# Neural-network predictions for known or invented materials (not first-principles results)

When Nb2AlC on AlGaN2(0001) is calculated with ML-r2SCAN with HSE06 band edges (remark: this method failed a lab check), the n-type Schottky barrier is 1.63 eV.